At the ML-hybrid DFT (HSE06) level, glassy Si27Se73 (at.%) (remark: a learned potential made the glass) shows a predicted electronic gap not counting tail states of 2.83 eV.
At the ML-r2SCAN+U level, trigonal NiO3Zn2 [P-3m1] shows a predicted band gap Eg of 2.06 eV.
At the ML-DFT (r2SCAN) level, Zr3Co on amorphous ZrO2 (remark: a learned potential made the glass) shows a work of adhesion Wad for rigid separation of 3.92 J/m2.
According to ML-RPBE, a (11-20)-oriented surface of rhombohedral PPt8Te7 [R3m] has a RPBE adsorption energy of H of -0.16 eV.
At the ML-RPBE level, the (10-11) surface of Ca2Zn3Ga [R-3m] shows a RPBE adsorption energy of N of -0.03 eV.
At the ML-DFT (r2SCAN) level, orthorhombic Nb3Sc8Zn4Zr3 [Cmc21] shows an ωp of 1.80 eV.
At the ML-r2SCAN+rVV10 with HSE06 band edges level, a Bi2Te3 (0001)/Si (100) junction shows a VBM of Bi2Te3 relative to Si of -0.15 eV.
According to ML-r2SCAN+rVV10 with HSE06 band edges, monolayer SnO on an Ir (110) electrode (remark: this method failed a lab check) has an n-SBH of 2.10 eV.
According to ML-r2SCAN on a learned potential's paths, Si vacancy diffusion in orthorhombic Si2Te2Y7 [Imm2] (path: the easiest) has an E_mig of 2.29 eV.
According to ML-r2SCAN with HSE06 band edges, TiS on diamond(001) (remark: this method failed a lab check) has an n-SBH of 3.86 eV.
At the ML-r2SCAN+rVV10 level, glassy (Ga2O3)0.639(MgO)0.361 (remark: a learned potential made the glass) shows a formation energy of -2.19 eV/atom.
According to ML-DFT (PBEsol), hexagonal B8Lu2TiY [P6/mmm] has a heat of formation of -0.79 eV/atom.